Machine-learning estimates, not calculations

| Compound | Space group | System | Functional | Association energy for Cl_O• + W_In••• + 2 e⁻ → (Cl_O-W_In)•• (positive = bound) [eV] |
|---|---|---|---|---|
| bixbyite indium sesquioxide | Ia3̄ | (W_In–Cl_O) defect complex | estimated hybrid DFT (HSE06) | -0.73 |